# Properties predicted by machine learning (not first-principles results)

Within ML-r2SCAN+rVV10 with HSE06 band edges, 1L-WSSe (Se side down)/Ru(11-20) (remark: this method failed a lab check) is found to have an E_c − E_F at the interface of 1.04 eV.
Within ML-r2SCAN+rVV10 with HSE06 band edges, 1L-InSe/TaN(110) (remark: this method failed a lab check) is found to have an E_c − E_F at the interface of 0.99 eV.